Crystal  Space group  Case  Method  Result
In3Ru  #136  -  ML-r²SCAN+rVV10  CBM effective mass 0.80 m0
MoZnF8  #13  -  ML-HSE06+D3  predicted bandgap 4.30 eV
Fe2CaO4  #4  -  ML-HSE06  electronic dielectric constant 3.73
Rb2CuI2Cl2  Cmce  at 300 K  ML-r²SCAN+rVV10  isotope-pure lattice thermal conductivity (LTC) 0.56 W/(m·K)
(010)-oriented PtB surface  #62  -  an ML model of the study of adsorption in HSE06 (starting from r²SCAN's structures)  adsorption energy E_ads of CO calculated with the HSE06 hybrid functional -1.12 eV
BiOHS  #11  -  ML-r²SCAN  hole eff. mass 0.77 m0
Re on a β-Ga2O3(-201) substrate  -  -  ML-r²SCAN  interface energy 1.99 J/m²
AlZn2AuBa  #107  -  ML-r²SCAN  predicted bandgap 0.00 eV